Machine-learning estimates, not calculations

TiO2(101) [P4_2/mnm] grown on PtF4(010) [Fdd2] was studied in ML-estimated r2SCAN+rVV10, where its interfacial work of separation equals 1 J m-2.
the Ca(001)/TiAl-terminated Ti3AlN(111) (antiperovskite structure) interface was studied in ML-estimated r2SCAN+rVV10 (remark: this method has passed no lab check, and failed one on pairs that react), where its interfacial work of separation equals 1.9 J m-2.
Hf3AlN(021) [Cmcm] grown on MoP2(010) [Cmc2_1] was studied in ML-estimated r2SCAN+rVV10, where its interfacial work of separation equals 3.8 J m-2.
Al4CO4(110) [Cmc2_1] grown on MgWO4(010) [P2/c] was studied in ML-estimated r2SCAN+rVV10, where its interfacial work of separation equals 1.4 J m-2.
Within ML-estimated r2SCAN+rVV10, P4/nmm LaCuOS(001) on R-3 CaSnO3(0001) is found to have an interfacial work of separation of 1.1 J m-2.
I-42d AgAlTe2(110) on P63/mmc BaNiO3(10-10) was studied in ML-estimated r2SCAN+rVV10, where its interfacial work of separation equals 0.3 J m-2.
the Ga(010)/Ta2O5(100) (B-type pentoxide structure) interface was studied in ML-estimated r2SCAN+rVV10 (remark: this method failed a lab check: a work of adhesion's change between two substrates), where its interfacial work of separation equals 0.7 J m-2.
Zr3AlN(021) [Cmcm] grown on NbN(10-10) [P-6m2] was studied in ML-estimated r2SCAN+rVV10, where its interfacial work of separation equals 3.8 J m-2.
K2SO4(100) [Pnma] grown on K3P(10-10) [P6_3/mmc] was studied in ML-estimated r2SCAN+rVV10, where its interfacial work of separation equals 0.6 J m-2.
TaS2(0001) [P6_3/mmc] grown on FePt(001) [P4/mmm] was studied in ML-estimated r2SCAN+rVV10, where its interfacial work of separation equals 2.3 J m-2.
Within ML-estimated r2SCAN+rVV10, the Al(001)/SiO2(001) (α-cristobalite structure) interface (remark: this method failed a lab check: a work of adhesion's change between two substrates) is found to have an interfacial work of separation of 1.8 J m-2.
Within ML-estimated r2SCAN+rVV10, I4/mmm Bi2O2Se(103) on Fd-3m ZnGa2O4(110) is found to have an interfacial work of separation of 1.2 J m-2.
Sc(0001) on Pd-ended PdCoO2(0001) (delafossite structure) was studied in ML-estimated r2SCAN+rVV10 (remark: this method has passed no lab check, and failed one on pairs that react), where its interfacial work of separation equals 5.8 J m-2.
Within ML-estimated r2SCAN+rVV10, BiVO4(010) [C2/c] grown on SiO2(001) [I-42d] is found to have an interfacial work of separation of 2.4 J m-2.
Within ML-estimated r2SCAN+rVV10, BaCu4S3(010) [Cmcm] grown on ZnF2(101) [P4_2/mnm] is found to have an interfacial work of separation of 0.6 J m-2.
LaSn3(100) [Pm-3m] grown on YRh2(100) [Fd-3m] was studied in ML-estimated r2SCAN+rVV10, where its interfacial work of separation equals 2.8 J m-2.
YB2(10-10) [P6/mmm] grown on NiB(010) [Cmcm] was studied in ML-estimated r2SCAN+rVV10, where its interfacial work of separation equals 3.9 J m-2.
Within ML-estimated r2SCAN+rVV10, Im-3m Na(100) on Fd-3m Fe3O4(100) is found to have an interfacial work of separation of 1.3 J m-2.
Within ML-estimated r2SCAN+rVV10, Pm-3n Nb3Sn(100) on Fm-3m InTe(111) is found to have an interfacial work of separation of 2.4 J m-2.
Within ML-estimated r2SCAN+rVV10, RbHoSe2(10-11) [R-3m] grown on CaMg2Sb2(0001) [P-3m1] is found to have an interfacial work of separation of 0.5 J m-2.
Within ML-estimated r2SCAN+rVV10, C2/m Nb2Se(001) on I4/mmm In(101) is found to have an interfacial work of separation of 1.1 J m-2.
Ni3Si(111) [Pm-3m] grown on As2Se3(010) [P2_1/c] was studied in ML-estimated r2SCAN+rVV10 (remark: this method failed a lab check: work of separation), where its interfacial work of separation equals 1.3 J m-2.
Within ML-estimated r2SCAN+rVV10, NdCd(100) [Pm-3m] grown on NiMnSb(100) [F-43m] is found to have an interfacial work of separation of 2.9 J m-2.
Ta2N(0001) [P-31m] grown on CdF2(111) [Fm-3m] was studied in ML-estimated r2SCAN+rVV10 (remark: this method failed a lab check: work of separation), where its interfacial work of separation equals 2.4 J m-2.
TaTe4(110) [P4/mcc] grown on PbTi3O7(100) [P2_1/m] was studied in ML-estimated r2SCAN+rVV10 (remark: this method failed a lab check: work of separation), where its interfacial work of separation equals 0.3 J m-2.
CoSi(110) [P2_13] grown on PtGe2(101) [Pnnm] was studied in ML-estimated r2SCAN+rVV10, where its interfacial work of separation equals 2.3 J m-2.
Within ML-estimated r2SCAN+rVV10, HfW2(100) [Fd-3m] grown on LiOH(001) [P4/nmm] (remark: this method failed a lab check: work of separation) is found to have an interfacial work of separation of 1.2 J m-2.
Within ML-estimated r2SCAN+rVV10, the Ce(111)/BaO(110) (rock salt structure) interface (remark: this method failed a lab check: a work of adhesion's change between two substrates) is found to have an interfacial work of separation of 1.7 J m-2.
Within ML-estimated r2SCAN+rVV10, Pt(100) [Fm-3m] grown on Pd3Te2(021) [Cmcm] is found to have an interfacial work of separation of 3 J m-2.
Within ML-estimated r2SCAN+rVV10, RhSi(111) [P2_13] grown on YOF(0001) [R-3m] (remark: this method failed a lab check: work of separation) is found to have an interfacial work of separation of 0.8 J m-2.
Within ML-estimated r2SCAN+rVV10, Cu3Au(111) on IrO2(100) (rutile structure) (remark: this method has passed no lab check, and failed one on pairs that react) is found to have an interfacial work of separation of 2.3 J m-2.
Within ML-estimated r2SCAN+rVV10, PbZrO3(011) [Pbam] grown on ZnAs(001) [Pbca] is found to have an interfacial work of separation of 0.7 J m-2.